Estimates, from a fitted model

Columns: ML-estimated thermal conductivity [W/(m K)]; ML-estimated ΔH_f [eV per atom]
RbPrSiO4 = 1.52 -3.28
Na0.68Ag0.282Cs0.018InTe2 = 0.52 -0.58
SiGeS4 = 3.63 -0.65
NaSmSnO4 [Pbcn] = 3.01 -2.67
RbSrFeB2S6 = 1.16 -1.12
Zr0.2SbTi0.8Co = 13.6 -0.68
Rb3TcF7 = 1.07 -2.81
RbNi4As12 = 10.2 -0.23
Cl2O3 = 2.40 0.01
GaH6BrO4 = 1.73 -1.25
Si2SbHO6 = 2.24 -2.32
Yb9Cd4Sb9 = 1.23 -0.86
RbCa0.8Sr0.2F3 = 2.06 -3.72
NbAlSn = 7.5 -0.34
BaFeO = 2.46 -1.72
Ba3GaSb3 = 0.86 -1.03